# A fitted model's guesses for materials that may not exist (not calculations)

crystal & space group & method & remark & result \\
\hline
AgInSnO4 (001) & Imma & ML-r2SCAN+rVV10 & - & specific surface energy 1.2 J m-2 \\
H31C19N5O6 & P2_1/c & ML-r2SCAN+rVV10 & - & E_form -0.3 eV/atom \\
amorphous Zn44Hf41La15 oxide & - & ML-r2SCAN meta-GGA & a learned potential made the glass & DC dielectric constant 18 \\
AgLa5Te2 & P-3m1 & ML-r2SCAN+rVV10 & - & modulus of elasticity in shear 19 GPa \\